Within ML-DFT-r2SCAN, SrTm2CaO5 (Pnma) is found to have a largest phonon frequency in the Brillouin zone of 639 1/cm.

Within ML-DFT-r2SCAN, Mg5CdN4 (Pmmn) is found to have a largest phonon frequency in the Brillouin zone of 678 1/cm.

Sm₃LiSiS₇ (P6₃, #173) was studied in ML-DFT-r2SCAN, where its largest phonon frequency in the Brillouin zone equals 581 1/cm.

Within ML-DFT-r2SCAN, SrGa₄S₇ (Pmn2₁, #31) is found to have a largest phonon frequency in the Brillouin zone of 425 1/cm.